formula  space group  case  method  result
Ca3Ga2O6  #139  (110) surface  ML-DFT (r2SCAN)  adsorption energy of F by r2SCAN 0.05 eV
NaInTe2  I-42d  (110) surface  ML-RPBE  adsorption energy of O by RPBE 1.49 eV
N2ScY  #166  (10-14) surface  ML-RPBE  adsorption energy of OH by RPBE 0.10 eV
CaNiS3Y  #63  (112) surface  ML-RPBE  adsorption energy of H by RPBE -0.09 eV
B8PbTi4  #166  (0001) surface  an ML model of the study of adsorption in HSE06+D4 (starting from r2SCAN's structures)  adsorption energy of OH by HSE06+D4 0.78 eV
BiPd7  #2  (100) surface  ML-DFT (r2SCAN)  adsorption energy of Cl by r2SCAN -0.95 eV
HfPdZr2  #123  (210) surface  ML-RPBE  adsorption energy of C by RPBE 0.20 eV
LaMgRh4  #216  (110) surface  an ML model of the study of adsorption in HSE06 (starting from r2SCAN+rVV10's structures)  adsorption energy of H by HSE06 -0.90 eV
GaHMnTb  #129  (001) surface  ML-RPBE  adsorption energy of H by RPBE -0.38 eV
As2CuO6  #2  (101) surface  an ML model of the study of adsorption in HSE06 (starting from r2SCAN's structures)  adsorption energy of H by HSE06 -0.58 eV
Ba3Fe  #187  (0001) surface  ML-RPBE  adsorption energy of OH by RPBE -1.82 eV
Cu5LaSi  #7  (110) surface  ML-RPBE  adsorption energy of S by RPBE -2.35 eV